Machine-learning estimates, not calculations

tetragonal Ir<sub>3</sub>Si(001) grown on rhombohedral LaAlO<sub>3</sub>(01-12); surrogate r2SCAN+rVV10 (remark: this method failed a lab check: work of separation); work per unit area to separate the interface into two free surfaces 1.77 J/m2